Estimated by a model fitted to DFT

When LuPd(110) deposited on TaRu(111) is calculated with surrogate r2SCAN+rVV10, the W_sep is 3.6 J/m².
We ran surrogate r2SCAN+rVV10 on I41md TaAs(001) on Pm-3m SrTiO3(100) (remark: this method failed a lab check: work of separation) and found that its W_sep is 2.1 J/m².
We ran surrogate r2SCAN+rVV10 on Bi(0001) deposited on KBiS2(10-14) (remark: this method failed a lab check: work of separation) and found that its W_sep is 0.3 J/m².
When Pt2Ge3(201) deposited on β-W(110) is calculated with surrogate r2SCAN+rVV10, the W_sep is 4.2 J/m².
When PtGe2(110) deposited on AgBr(100) is calculated with surrogate r2SCAN+rVV10 (remark: this method failed a lab check: work of separation), the W_sep is 0.8 J/m².
When P63/mmc Ti2AlC(0001) on Im-3m W(100) is calculated with surrogate r2SCAN+rVV10, the W_sep is 4.8 J/m².
We ran surrogate r2SCAN+rVV10 on YNi2(110) deposited on Re(0001) and found that its W_sep is 4.2 J/m².
When SiTe2(0001) deposited on SrY2O4(100) is calculated with surrogate r2SCAN+rVV10 (remark: this method failed a lab check: work of separation), the W_sep is 0.4 J/m².
We ran surrogate r2SCAN+rVV10 on Fm-3m NiSi2(111) on I4/mmm WSi2(110) and found that its W_sep is 2.6 J/m².
When LaSb(100) deposited on YbHg(100) is calculated with surrogate r2SCAN+rVV10, the W_sep is 1.5 J/m².
When Pnma NaMgF3(010) on Fd-3m La2Sn2O7(100) is calculated with surrogate r2SCAN+rVV10, the W_sep is 0.9 J/m².
We ran surrogate r2SCAN+rVV10 on W5Si3(100) deposited on CdAs2O6(10-10) (remark: this method failed a lab check: work of separation) and found that its W_sep is 3 J/m².
When I41md NbAs(001) on I-42d CuInS2(110) is calculated with surrogate r2SCAN+rVV10 (remark: this method failed a lab check: work of separation), the W_sep is 2.6 J/m².
We ran surrogate r2SCAN+rVV10 on rhombohedral LaAlO3(10-14) deposited on CaMoO4(001) and found that its W_sep is 1 J/m².
When CaSe(100) deposited on cubic CsPbBr3(100) is calculated with surrogate r2SCAN+rVV10, the W_sep is 0.6 J/m².
When TiSi(210) deposited on GdSb(100) is calculated with surrogate r2SCAN+rVV10, the W_sep is 1.6 J/m².
When Ti5Si3(10-11) deposited on BaZnO2(10-10) is calculated with surrogate r2SCAN+rVV10 (remark: this method failed a lab check: work of separation), the W_sep is 3.1 J/m².
When RuAl(110) on a Co2Si-type Ni2Si(101) substrate is calculated with surrogate r2SCAN+rVV10 (remark: this method has passed no lab check, and failed one on pairs that react), the W_sep is 4.2 J/m².
We ran surrogate r2SCAN+rVV10 on Na3AgO2(001) deposited on ZnO(11-20) and found that its W_sep is 1.3 J/m².
When Pnma HfSi(001) on Cmcm Pd3Te2(021) is calculated with surrogate r2SCAN+rVV10, the W_sep is 2.5 J/m².
When V3Sb(111) deposited on Na(110) is calculated with surrogate r2SCAN+rVV10, the W_sep is 1.2 J/m².
When LaP(100) deposited on RbMnF3(100) is calculated with surrogate r2SCAN+rVV10, the W_sep is 1.5 J/m².
We ran surrogate r2SCAN+rVV10 on Ta4AlC3(0001) deposited on cubic ZrO2(111) (remark: this method failed a lab check: work of separation) and found that its W_sep is 1.8 J/m².
When P-62m Pd2Si(10-10) on P21/m Ta2Se3(10-1) is calculated with surrogate r2SCAN+rVV10, the W_sep is 1 J/m².